Within ML-r²SCAN+U, GdHoNi6O12 (P2_1/c) is found to have a hole mass of 2.00 m_0.

AuNNi4 (C2/c) was studied in ML-r²SCAN+rVV10, where its ΔE_f equals 0.04 eV atom⁻¹.